Calculated results with some random noise added

Crystal & Space group & Case & Theory & Result \\
\hline
silicon & - & Sn on Si's site next to a vacancy of Si & approximate HSE06 & transition level above valence band (-1/-2) 0.42 eV \\
monoclinic HfO2 & - & yttrium at a hafnium site & approximate HSE06 & thermodynamic 0/-1 level above the valence band 0.34 eV \\
α-quartz SiO2 & P3221 & interstitial O paired with interstitial O & approximate HSE06 & thermodynamic 0/-1 level above the valence band 3.63 eV \\